Learned estimates of DFT results for possibly hypothetical materials (not first-principles results)

At the ML-r²SCAN level, Zr3PbMgSrO9 (Pnma) shows a shear modulus μ of 88 GPa. At the ML-r²SCAN+rVV10 level, LiLa3GeS7 (P63) shows a shear modulus μ of 35.0 GPa. According to ML-r²SCAN, Al3ZnPt4Ca2 (P-4m2) has a shear modulus μ of 28.8 GPa. According to ML-r²SCAN+rVV10, CuGe2TeSe5 (P-42m) has a shear modulus μ of 12.3 GPa.